# Neural-network predictions for materials that may not exist

crystal; symmetry; system; functional; remark; result
CdCl2; P-3m1; -; ML-r2SCAN; -; predicted band gap Eg 4.24 eV
a-Hf₂₇.₆Sr₃.₄Ti₃.₄O₆₅.₅; -; -; ML-r²SCAN+rVV10; a learned potential made the glass; volumetric mass density 8.43 g/cm^3
Ba0.5Sr0.5Ti0.5Ge0.5O3/NaSbO3 on NdGaO3(001); -; -; an ML model of a dielectric-dependent hybrid + spin-orbit coupling; this method failed a lab check; valence band offset ΔEv (positive if lower in the second layer) 1.00 eV
NiGaAlO₄; Pmm2; -; ML-r²SCAN+U and HSE06; -; optical dielectric constant 3.61
CuGa₂/Si(110) Schottky junction, with N segregated at the interface; -; -; ML-r2SCAN; -; interface energy E_int 0.46 J m⁻²
AlSi₂As; R3m; -; ML-HSE06; -; predicted band gap Eg 1.31 eV
(H₃O)NH₄Ge₂Cl₆; R3; -; ML-r²SCAN+rVV10; -; CBM effective mass 0.92 m_e
P4₁2₁2 SiO₂(101)/Pnma CaZrO₃(010); -; -; ML-r²SCAN+rVV10; this method failed a lab check; work of separation (WoS) 2.39 J m⁻²
Ca3Au on GaAs(001); -; -; ML-r²SCAN with HSE06 band edges; this method failed a lab check; n-type Schottky barrier height 0.20 eV
(001)-oriented Sr₅Yb₄Y₁₀Mg₃Sc₈ surface; P2/m; -; ML-BEEF-vdW, on RPBE's structures; -; CO adsorption energy (BEEF-vdW) -2.14 eV
PtTeS; P6̄2m; -; ML-PBEsol; -; modulus of elasticity in shear 25.9 GPa
In₂SnHgTe₂; Pnma; (Sn_Te + Te_Sn) defect complex, charge: 0; ML-r²SCAN+rVV10; -; close anti-site pair energy 0.79 eV
CaAuTl; Pnma; -; ML-r2SCAN; -; predicted band gap Eg 0.00 eV
La₆Cu₃B₈Pt₉C₄; P6₃/mmc; -; ML-r2SCAN; -; formation energy per atom -0.72 eV/atom
VNi₆Zn; P4/mmm; -; ML-r2SCAN; -; predicted band gap Eg 0.00 eV
In0.125Ga0.875N/In0.1875Al0.1875Ga0.625N on ZnO(0001); -; -; ML-HSE06 + spin-orbit coupling; this method failed a lab check; conduction band offset ΔEc (positive if lower in the first layer) 0.07 eV